These calculated values have been blurred a little, so none is exact

Q: What does approximate HSE06 give for the Te_As substitutional defect in the first coordination shell of a single Te atom replacing As in zinc-blende GaAs?
A: The neutral binding energy is 0.23 eV.

Q: What does approximate HSE06 give for the O_C-H_i complex in 3C-SiC?
A: The binding energy (positive if they attract) (O_C(+2) + H_i(-1) → O_C–H_i(+1)) is 1.6 eV.